{"formula": "1L BiOCl supported on Te(100)", "xc": "ML-r²SCAN+rVV10 with HSE06 band edges", "remark": "this method failed a lab check", "Schottky barrier to the conduction band [eV]": 0.0}
{"formula": "monolayer SnSe2 on Ag(100)", "xc": "ML-r²SCAN+rVV10 with HSE06 band edges", "remark": "this method failed a lab check", "Schottky barrier to the conduction band [eV]": 0.0}
{"formula": "1L PtSe₂ supported on ZrTe₂", "xc": "ML-r²SCAN+rVV10 with HSE06 band edges", "remark": "this method failed a lab check", "Schottky barrier to the conduction band [eV]": 0.9}
{"formula": "monolayer MoSi2N4 on Cu(110)", "xc": "ML-r²SCAN+rVV10 with HSE06 band edges", "remark": "this method failed a lab check", "Schottky barrier to the conduction band [eV]": 0.0}
{"formula": "monolayer SnS2 on Pt(111)", "xc": "ML-r²SCAN+rVV10 with HSE06 band edges", "remark": "this method failed a lab check", "Schottky barrier to the conduction band [eV]": 0.3}
{"formula": "1L GeSe supported on Pt(100)", "xc": "ML-r²SCAN+rVV10 with HSE06 band edges", "remark": "this method failed a lab check", "Schottky barrier to the conduction band [eV]": 0.8}
{"formula": "1L Bi₂Se₃ supported on Ir(111)", "xc": "ML-r²SCAN+rVV10 with HSE06 band edges", "remark": "this method failed a lab check", "Schottky barrier to the conduction band [eV]": -0.6}
{"formula": "1L Bi₂Te₃ supported on Ir(111)", "xc": "ML-r²SCAN+rVV10 with HSE06 band edges", "remark": "this method failed a lab check", "Schottky barrier to the conduction band [eV]": -0.6}
{"formula": "1L HfSe₂ supported on Mo(100)", "xc": "ML-r²SCAN+rVV10 with HSE06 band edges", "remark": "this method failed a lab check", "Schottky barrier to the conduction band [eV]": 0.2}
{"formula": "1L GeSe supported on Ni(100)", "xc": "ML-r²SCAN+rVV10 with HSE06 band edges", "remark": "this method failed a lab check", "Schottky barrier to the conduction band [eV]": 0.8}
{"formula": "1L InSe supported on Ir(110)", "xc": "ML-r²SCAN+rVV10 with HSE06 band edges", "remark": "this method failed a lab check", "Schottky barrier to the conduction band [eV]": 0.7}
{"formula": "1L MoSi₂N₄ supported on NbC(100)", "xc": "ML-r²SCAN+rVV10 with HSE06 band edges", "remark": "this method failed a lab check", "Schottky barrier to the conduction band [eV]": 0.0}
{"formula": "1L α-In₂Se₃ (octahedral In down) supported on TiC(100)", "xc": "ML-r²SCAN+rVV10 with HSE06 band edges", "remark": "this method failed a lab check", "Schottky barrier to the conduction band [eV]": -0.4}
{"formula": "monolayer α-In2Se3 (octahedral In down) on Y(0001)", "xc": "ML-r²SCAN+rVV10 with HSE06 band edges", "remark": "this method failed a lab check", "Schottky barrier to the conduction band [eV]": 0.0}
{"formula": "1L α-In₂Se₃ (tetrahedral In down) supported on NbSe₂", "xc": "ML-r²SCAN+rVV10 with HSE06 band edges", "remark": "this method failed a lab check", "Schottky barrier to the conduction band [eV]": 1.3}
{"formula": "1L WS₂ supported on RuAl(110)", "xc": "ML-r²SCAN+rVV10 with HSE06 band edges", "remark": "this method failed a lab check", "Schottky barrier to the conduction band [eV]": 0.8}
{"formula": "monolayer SnO on Ni(111)", "xc": "ML-r²SCAN+rVV10 with HSE06 band edges", "remark": "this method failed a lab check", "Schottky barrier to the conduction band [eV]": 1.7}
{"formula": "1L ZrNCl supported on ZrSiTe", "xc": "ML-r²SCAN+rVV10 with HSE06 band edges", "remark": "this method failed a lab check", "Schottky barrier to the conduction band [eV]": 0.3}
{"formula": "1L SnS supported on HfSiS", "xc": "ML-r²SCAN+rVV10 with HSE06 band edges", "remark": "this method failed a lab check", "Schottky barrier to the conduction band [eV]": 1.6}
{"formula": "1L ZrS₃ supported on Ni(100)", "xc": "ML-r²SCAN+rVV10 with HSE06 band edges", "remark": "this method failed a lab check", "Schottky barrier to the conduction band [eV]": 0.2}
{"formula": "1L HfS₂ supported on Td-WTe₂", "xc": "ML-r²SCAN+rVV10 with HSE06 band edges", "remark": "this method failed a lab check", "Schottky barrier to the conduction band [eV]": 0.2}
{"formula": "monolayer PbI2 on PtTe2", "xc": "ML-r²SCAN+rVV10 with HSE06 band edges", "remark": "this method failed a lab check", "Schottky barrier to the conduction band [eV]": 0.1}
{"formula": "monolayer ZrS3 on Sn(101)", "xc": "ML-r²SCAN+rVV10 with HSE06 band edges", "remark": "this method failed a lab check", "Schottky barrier to the conduction band [eV]": 0.1}
{"formula": "monolayer GaTe on RuO2(110)", "xc": "ML-r²SCAN+rVV10 with HSE06 band edges", "remark": "this method failed a lab check", "Schottky barrier to the conduction band [eV]": 1.4}